# Machine-learning estimates for possibly hypothetical materials (not first-principles results)

Formula	Space group	Method	High-frequency dielectric constant
SrCaV2O7	P-1, triclinic	ML-hybrid DFT (HSE06)	3.31
SrGa4O7	I4/m, tetragonal	ML-DFT (r2SCAN)	3.37
Rb3Y2ScS6	Cc, monoclinic	ML-hybrid DFT (HSE06)	4.50
LiTa3NbS3N3O3	Cm, monoclinic	ML-DFT (r2SCAN)	8.00
BiCrSe3	P21/m	ML-hybrid DFT (HSE06)	12.1
BaCH4	Pnma, orthorhombic	ML-DFT (r2SCAN)	3.62
C7H14ClNO6	P-1, triclinic	ML-DFT (r2SCAN)	2.46
MnVO3	Pnma	ML-PBEsol+U	9.9